Machine-learning estimates, not calculations

crystal & space group & system & theory & result \\
\hline
monoclinic hafnium(IV) oxide & - & fluorine substituting for oxygen next to an interstitial lithium atom (F$_\text{O}$–Li$_\text{i}$) & ML-predicted DFT-HSE06 & pairing energy (positive means attraction) for Fermi level in the middle of the gap -0.19 eV \\
SiC & P63mc & S migration by the interstitial mechanism, 4H, charge -2 & ML-estimated DFT-r2SCAN & migration barrier 1.49 eV \\